# Neural-network predictions (not calculations)

Calculations on the Ti(10$\bar{1}$1)/1L phosphorene junction with ML-r2SCAN+rVV10 with HSE06 band edges (remark: this method failed a lab check) yield a Schottky barrier height for electrons of 0.94 eV. With ML-r2SCAN+rVV10 with HSE06 band edges, we obtain for the PdTe$_2$/1L GaSe junction (remark: this method failed a lab check) a Schottky barrier height for electrons of 1.32 eV. Calculations on the Ni(100)/1L SnS$_2$ junction with ML-r2SCAN+rVV10 with HSE06 band edges (remark: this method failed a lab check) yield a Schottky barrier height for electrons of 0.65 eV. With ML-r2SCAN+rVV10 with HSE06 band edges, we obtain for the HfN(100)/1L BiOI junction (remark: this method failed a lab check) a Schottky barrier height for electrons of -0.86 eV. With ML-r2SCAN+rVV10 with HSE06 band edges, we obtain for the Y(0001)/1L Bi$_2$Se$_3$ junction (remark: this method failed a lab check) a Schottky barrier height for electrons of -0.60 eV. Calculations on the Y(10$\bar{1}$0)/1L Bi$_2$Te$_3$ junction with ML-r2SCAN+rVV10 with HSE06 band edges (remark: this method failed a lab check) yield a Schottky barrier height for electrons of -0.54 eV. Calculations on the Rh(110)/1L MoS$_2$ junction with ML-r2SCAN+rVV10 with HSE06 band edges (remark: this method failed a lab check) yield a Schottky barrier height for electrons of 0.85 eV. Calculations on the As(0001)/1L SnS$_2$ junction with ML-r2SCAN+rVV10 with HSE06 band edges (remark: this method failed a lab check) yield a Schottky barrier height for electrons of 0.21 eV. Calculations on the ZrSiSe/1L SnO junction with ML-r2SCAN+rVV10 with HSE06 band edges (remark: this method failed a lab check) yield a Schottky barrier height for electrons of 2.33 eV. Calculations on the Mo(110)/1L PtTe$_2$ junction with ML-r2SCAN+rVV10 with HSE06 band edges (remark: this method failed a lab check) yield a Schottky barrier height for electrons of 1.01 eV. Calculations on the Hf(0001)/1L PdSe$_2$ junction with ML-r2SCAN+rVV10 with HSE06 band edges (remark: this method failed a lab check) yield a Schottky barrier height for electrons of 1.20 eV. With ML-r2SCAN+rVV10 with HSE06 band edges, we obtain for the TiS$_2$/1L WS$_2$ junction (remark: this method failed a lab check) a Schottky barrier height for electrons of 1.90 eV.